Neither calculated nor measured, every value below is a machine-learned model's estimate of what the named method would find. Some random noise has been added.

Based on ML-HSE06, the capture energy (drop in energy on adding one neutral interstitial to the neutral cluster) for the complex formed when the Cu interstitial joins the B3V complex in Si is estimated at about 3.0 eV.
For Ca at a site normally held by Ge with one Zn atom in an interstitial position as its nearest neighbour in SiGe, ordered as zinc blende (the real alloy is random), the neutral binding energy (referenced to the two isolated neutral defects, positive if pairing is favoured) expected from ML-HSE06 is about 3.2 eV.
The ML-HSE06 value of the binding energy (cost of moving the two defects far apart, all species neutral) for In occupying one Ge site and one Sc atom in place of a host Ge atom side by side in SiGe, ordered as zinc blende (the real alloy is random) is 0.5 eV.
Using ML-HSE06, we find that the interstitial trapping energy (energy before capture minus energy after, neutral charge states throughout) for the Co_i defect attached to a vacancy whose nearest neighbours include one In in germanium is about 2.6 eV.
Within the ML-HSE06 approximation, the defect-pair binding energy (all species neutral, positive for attraction) for substitutional Cr on the Si site and Au at an interstitial site on neighbouring sites in SiGe (F-43m) takes the value 2.6 eV.
For the nearest-neighbour pair of S at an interstitial site and the Re_Si substitutional defect in silicon, the binding energy (cost of moving the two defects far apart, all species neutral) at the ML-HSE06 level of theory is about 0.77 eV.
In ML-HSE06, the neutral-pair binding energy (positive when the pair is more stable than its separate neutral parts) associated with one Zr atom in an interstitial position directly beside Nb on the Si sublattice in silicon is 1.75 eV.
As for a single Zr atom replacing Ge and substitutional Cl on the Ge site in adjacent positions in the Ge (Fd-3m) lattice (remark: all defects neutral), the pairwise binding energy with ML-HSE06 comes out at about 2.7 eV.
For the binding energy of the added interstitial for Au at an interstitial site attached to a vacant site bordered by four Sb in substitutional positions in germanium (remark: all defects neutral), the ML-HSE06 value is 2.44 eV.
For reference, the ML-HSE06 interstitial trapping energy (energy before capture minus energy after, neutral charge states throughout) for an extra B atom between lattice sites trapped by a complex of one vacancy and two Se on adjoining lattice sites in Ge is 4.1 eV.
The ML-HSE06 result for the interstitial binding energy (relative to the existing neutral cluster and a distant neutral interstitial, positive if bound) of an extra Ti atom between lattice sites trapped by a complex of one vacancy and two Zn on adjoining lattice sites in Si is about 2.4 eV.
Going by ML-HSE06, the defect-pair binding energy for substitutional Sr on the Si site paired with Nb on a host lattice site at nearest-neighbour distance in silicon (remark: all defects neutral) should be 3.35 eV.
What does ML-HSE06 give for the pair binding energy (neutral charge states, negative if unbound) of the O interstitial adjacent to the Sc interstitial in silicon? 1.2 eV.
In the ML-HSE06 description of Li on the Ge sublattice paired with the Li interstitial at nearest-neighbour distance in germanium, the binding energy (cost of moving the two defects far apart, all species neutral) is 1.7 eV.
